# Output of a DFT surrogate for materials that may not exist (not first-principles results)

With ML-r2SCAN, we obtain for orthorhombic Tl2Co5O10 (space group Pnnm) an estimated spin-orbit-corrected direct band-gap energy of 0.51 eV.
Calculations on orthorhombic Rb2SnBi2I4Cl8 (space group C222) with ML-r2SCAN+rVV10 yield an estimated spin-orbit-corrected direct band-gap energy of 1.49 eV.
Calculations on tetragonal BiFeTeCl4 (space group I-4) with ML-HSE06 yield an estimated spin-orbit-corrected direct band-gap energy of 2.00 eV.
With ML-HSE06, we obtain for monoclinic C6H4HgCo4Cl2 (space group C2/c) an estimated spin-orbit-corrected direct band-gap energy of 2.12 eV.
Calculations on monoclinic AcHP2O7 (space group P21/c) with ML-r2SCAN yield an estimated spin-orbit-corrected direct band-gap energy of 6.20 eV.
With ML-r2SCAN+rVV10, we obtain for monoclinic FrYS2 (space group C2/c) an estimated spin-orbit-corrected direct band-gap energy of 2.81 eV.
Calculations on triclinic Ca6Bi2Se4S5 (space group P-1) with ML-r2SCAN yield an estimated spin-orbit-corrected direct band-gap energy of 1.50 eV.
With ML-r2SCAN+rVV10, we obtain for monoclinic SrSnS2 (space group P21/m) an estimated spin-orbit-corrected direct band-gap energy of 0.93 eV.
With ML-r2SCAN, we obtain for monoclinic Mg2Sc2O5 (space group P2/m) an estimated spin-orbit-corrected direct band-gap energy of 4.34 eV.
Calculations on monoclinic KSmGeS4 (space group P21/c) with ML-HSE06 (remark: 4f levels left out) yield an estimated spin-orbit-corrected direct band-gap energy of 3.34 eV.
Calculations on orthorhombic Sr2HgF6 (space group Immm) with ML-HSE06 yield an estimated spin-orbit-corrected direct band-gap energy of 5.09 eV.
With ML-r2SCAN+rVV10, we obtain for HgGa2Te4 (space group I-4) an estimated spin-orbit-corrected direct band-gap energy of 0.93 eV.
With ML-HSE06, we obtain for tetragonal Cu2CoSnSe4 (space group I-4) an estimated spin-orbit-corrected direct band-gap energy of 0.99 eV.
With ML-HSE06, we obtain for orthorhombic Te2WO4(PO4)2 (space group Pbcn) an estimated spin-orbit-corrected direct band-gap energy of 4.32 eV.
Calculations on Nb2O5 (space group P31c) with ML-r2SCAN yield an estimated spin-orbit-corrected direct band-gap energy of 3.21 eV.
Calculations on rhombohedral Li2AlInC4O12 (space group R-3) with ML-r2SCAN yield an estimated spin-orbit-corrected direct band-gap energy of 5.01 eV.
Calculations on triclinic SnGe2Te2Se2 (space group P1) with ML-HSE06 yield an estimated spin-orbit-corrected direct band-gap energy of 0.78 eV.
Calculations on Li4YZnP3 (space group R3m) with ML-r2SCAN+rVV10 yield an estimated spin-orbit-corrected direct band-gap energy of 1.57 eV.
With ML-HSE06, we obtain for monoclinic NaBe2Si2Ag3Se8 (space group C2) an estimated spin-orbit-corrected direct band-gap energy of 2.51 eV.
With ML-r2SCAN+rVV10, we obtain for tetragonal Cs2Au2TiTe4 (space group P42/mcm) an estimated spin-orbit-corrected direct band-gap energy of 1.12 eV.
With ML-HSE06, we obtain for rhombohedral Na2TlAgF6 (space group R3) an estimated spin-orbit-corrected direct band-gap energy of 2.52 eV.
With ML-HSE06, we obtain for monoclinic Sr2RaUN4 (space group P2/m) an estimated spin-orbit-corrected direct band-gap energy of 1.81 eV.
With ML-r2SCAN+rVV10, we obtain for Mn2AlTl5HgCl12 (space group P-1) an estimated spin-orbit-corrected direct band-gap energy of 2.30 eV.
With ML-r2SCAN+rVV10, we obtain for monoclinic Gd3LuTl4Sn4S12 (space group P21/m) an estimated spin-orbit-corrected direct band-gap energy of 1.10 eV.